Task: estimate the ML-r²SCAN result for Cs2TiSe3 [Cmcm] (at 300 K).
Answer: phonon thermal conductivity of the isotopically pure crystal 0.63 W/mK

Q: What does ML-r²SCAN+rVV10 give for K2HfTe3 [Cmcm]?
A: The electron effective mass m* is 0.55 mₑ.